ML-r2SCAN+U gives SrCaNiV2O8 [P-1] an elastic anisotropy index Aᵁ of 0.30.

ML-r2SCAN+rVV10 predicts that ZrPbS3 [Pnma] has an isochoric specific heat capacity (298 K) of 0.290 J/g·K.

ML-r2SCAN+rVV10 shifted to the HSE06 gap gives AlHg2AgS4 [I-4] a direct optical absorption coefficient α at λ = 589 nm of 4.8 per μm.

ML-r2SCAN, against HSE06's band edges predicts that an interstitial F atom in PdS [P4_2/m] has a depth of the defect's deepest level from the nearer band edge of 0.230 eV.

ML-DFT-r2SCAN predicts that Pd2ZnTa [P4/mmm] has an elastic constant C13 of 159 GPa.

ML-r2SCAN+rVV10 predicts that ScAsS4 [P-1] (at T = 300 K) has a Cv-weighted anharmonic phonon linewidth as % of frequency of 1.57.

ML-r2SCAN+SOC predicts that Nb2K3Se11 [P2_1/c] has a r2SCAN band gap with spin-orbit coupling of 1.21 eV.

ML-DFT-r2SCAN gives Au2AgAl6 [Immm] an ωp,min of 6.47 eV.

ML-r2SCAN+rVV10 predicts that InCa3Li7Te8 [P2_1/c] (at T = 300 K) has a Cv-weighted anharmonic phonon linewidth as % of frequency of 3.47.

ML-DFT-r2SCAN gives a SnRaF6(11-20) slab [R-3] an ESS − EV (filled surface states) of 0.399 eV.

ML-r2SCAN+rVV10 gives PuRb2Cl4F2 [P321] a D_calc of 3.91 g/cc.

ML-DFT-r2SCAN gives Zn10Al8TiHf [C2/m] a width of the energy range where the principal components of Re ε differ in sign of 0.000 eV.